a-SiLaTiCaO$_{x}$ (Si:La:Ti:Ca = 47:34:11:8) by ML-r2SCAN+rVV10 (remark: a learned potential made the glass) => Young's modulus 76 GPa
amorphous As21Ge17Se62 by ML-r2SCAN+rVV10 (remark: a learned potential made the glass) => Young's modulus 14.7 GPa
amorphous Sn62Nb26Mg9Zn3 oxide by ML-r2SCAN+rVV10 (remark: a learned potential made the glass) => Young's modulus 114 GPa
glassy (HfO₂)₀.₆₆₇(Ta₂O₅)₀.₁₉₃(Al₂O₃)₀.₁₄ by ML-r2SCAN+rVV10 (remark: a learned potential made the glass) => Young's modulus 133 GPa
glassy (HfO₂)₀.₆₃(Lu₂O₃)₀.₂₉₅(Sc₂O₃)₀.₀₇₅ by ML-r2SCAN+rVV10 (remark: a learned potential made the glass) => Young's modulus 135 GPa
glassy (ZnO)₀.₅₆₈(In₂O₃)₀.₁₈₁(Ga₂O₃)₀.₁₁(SnO₂)₀.₁₄₂ by ML-r2SCAN+rVV10 (remark: a learned potential made the glass) => Young's modulus 105 GPa
glassy Si₇₄N₂₆ (at.%, 2.384 g/cc) by ML-r2SCAN+rVV10 (remark: a learned potential made the glass) => Young's modulus 136 GPa
glassy Si₀.₅₉B₀.₃₂Al₀.₀₉O₁.₂₆₁N₀.₃₅₆ by ML-r2SCAN+rVV10 (remark: a learned potential made the glass) => Young's modulus 80 GPa
glassy Sn₆Sb₁₇Se₇₇ (at.%) by ML-r2SCAN+rVV10 (remark: a learned potential made the glass) => Young's modulus 17.0 GPa
melt-quenched amorphous Ni₇₅La₁₆P₉ (at.%) by ML-r²SCAN (remark: a learned potential made the glass; the modulus is about 15% above a fully relaxed glass's) => Young's modulus 85 GPa
amorphous Ta64Pb31Si5 oxide by ML-r2SCAN+rVV10 (remark: a learned potential made the glass) => Young's modulus 59 GPa
amorphous Ge43Si38Y19 oxide by ML-r2SCAN+rVV10 (remark: a learned potential made the glass) => Young's modulus 67 GPa
glassy Ge₄₀Sb₂₀Te₁₇S₂₃ (at.%) by ML-r2SCAN+rVV10 (remark: a learned potential made the glass) => Young's modulus 33.8 GPa
glassy (TiO₂)₀.₅₁(HfO₂)₀.₄(WO₃)₀.₀₅(SiO₂)₀.₀₄ by ML-r2SCAN+rVV10 (remark: a learned potential made the glass) => Young's modulus 122 GPa
melt-quenched amorphous Ta₇₇B₂₃ (at.%) by ML-r²SCAN (remark: a learned potential made the glass; the modulus is about 15% above a fully relaxed glass's) => Young's modulus 197 GPa
glassy N₅₆Si₂₀B₁₅H₉ (2.639 g/cc) by ML-r2SCAN+rVV10 (remark: a learned potential made the glass) => Young's modulus 214 GPa
glassy Ge₃₁As₁₀Te₃₉Se₂₀ (at.%) by ML-r2SCAN+rVV10 (remark: a learned potential made the glass) => Young's modulus 21.4 GPa
melt-quenched amorphous Fe₄₀Co₃₁B₂₉ (at.%) by ML-r²SCAN (remark: a learned potential made the glass; the modulus is about 15% above a fully relaxed glass's) => Young's modulus 201 GPa
melt-quenched amorphous Mo₇₁Nb₁₈La₁₁ (at.%) by ML-r²SCAN (remark: a learned potential made the glass; the modulus is about 15% above a fully relaxed glass's) => Young's modulus 101 GPa
glassy Ge₃₆Si₂₉Se₃₅ (at.%) by ML-r2SCAN+rVV10 (remark: a learned potential made the glass) => Young's modulus 52.1 GPa
amorphous Si72Hf28 oxide by ML-r2SCAN+rVV10 (remark: a learned potential made the glass) => Young's modulus 72 GPa
glassy Lu₂₄Ge₅₃Sb₂₃ (at.%) by ML-r2SCAN+rVV10 (remark: a learned potential made the glass) => Young's modulus 63 GPa
melt-quenched amorphous Co₆₅Y₂₁Fe₁₄ (at.%) by ML-r²SCAN (remark: a learned potential made the glass; the modulus is about 15% above a fully relaxed glass's) => Young's modulus 95 GPa
amorphous W58Ta42 by ML-r²SCAN (remark: a learned potential made the glass; the modulus is about 15% above a fully relaxed glass's) => Young's modulus 188 GPa
amorphous In38W26Si22Mg14 oxide by ML-r2SCAN+rVV10 (remark: a learned potential made the glass) => Young's modulus 73 GPa
amorphous Ge39Se48Si13 by ML-r2SCAN+rVV10 (remark: a learned potential made the glass) => Young's modulus 29.2 GPa
glassy (SiO₂)₀.₇₃₄(B₂O₃)₀.₁₃(WO₃)₀.₁₃₆ by ML-r2SCAN+rVV10 (remark: a learned potential made the glass) => Young's modulus 47.9 GPa
glassy (P₂O₅)₀.₂₃₄(SiO₂)₀.₄₃₈(B₂O₃)₀.₁₈(Al₂O₃)₀.₁₄₈ by ML-r2SCAN+rVV10 (remark: a learned potential made the glass) => Young's modulus 54 GPa
glassy La₀.₃₉Zr₀.₂₉Ti₀.₂₅Hf₀.₀₇O₁.₁₁₉N₀.₄₅₇ by ML-r2SCAN+rVV10 (remark: a learned potential made the glass) => Young's modulus 108 GPa
glassy Ga₂₀As₂₇S₅₃ (at.%) by ML-r2SCAN+rVV10 (remark: a learned potential made the glass) => Young's modulus 27.4 GPa
glassy Si₀.₆₈Bi₀.₃₂O₀.₆₈₄N₀.₇₇₁ by ML-r2SCAN+rVV10 (remark: a learned potential made the glass) => Young's modulus 109 GPa
glassy Si₀.₈₃Al₀.₁₅Ca₀.₀₂O₀.₈₅₅N₀.₇ by ML-r2SCAN+rVV10 (remark: a learned potential made the glass) => Young's modulus 155 GPa